Estimated by a model fitted to DFT

crystal  method  remark  ideal work of separation [J/m^2]
film of trigonal CaMg2N2(0001) on trigonal Mg3Sb2(0001)  ML-predicted r2SCAN+rVV10  -  1.06
film of orthorhombic CrB(111) on monoclinic CuAl(10-1)  ML-predicted r2SCAN+rVV10  -  3.01
film of hexagonal Mg(0001) on cubic SrPd2(111)  ML-predicted r2SCAN+rVV10  -  1.65
Ta(110) on Ta-ended TaN(0001) (tungsten carbide structure)  ML-predicted r2SCAN+rVV10  this method has passed no lab check, and failed one on pairs that react  5.65
film of hexagonal LaCu2(10-11) on bcc Cr(110)  ML-predicted r2SCAN+rVV10  -  2.75
film of cubic HfW2(100) on 2H delafossite AgAlO2(10-10)  ML-predicted r2SCAN+rVV10  this method failed a lab check: work of separation  2.56
Pm-3m TmIn3(100) on Pnma GaO2H(100)  ML-predicted r2SCAN+rVV10  this method failed a lab check: work of separation  1.13
film of tetragonal Pd4S(100) on orthorhombic BaSiN2(010)  ML-predicted r2SCAN+rVV10  this method failed a lab check: work of separation  0.88
film of monoclinic Ni3Sn4(001) on B2 SmRh(100)  ML-predicted r2SCAN+rVV10  -  3.25
Pm-3m ScPt3(100) on P21/c TaON(111)  ML-predicted r2SCAN+rVV10  this method failed a lab check: work of separation  2.24
film of B2 NdCd(100) on A15 Nb3Te(100)  ML-predicted r2SCAN+rVV10  -  3.21
film of L12 TmIn3(100) on tetragonal TaRu(111)  ML-predicted r2SCAN+rVV10  -  3.47